Calculated results with some random noise added

| crystal | symmetry | system | theory | remark | result |
|---|---|---|---|---|---|
| α-aluminum(III) oxide | R-3c | C substitutional on O | approximate HSE06 | - | transition level above valence band (+3/+2) 2.08 eV |
| Si (elemental silicon) | - | substitutional Au | approximate HSE06 | at or just beyond a band edge in HSE06 | transition level above valence band (+2/+1) 0.08 eV |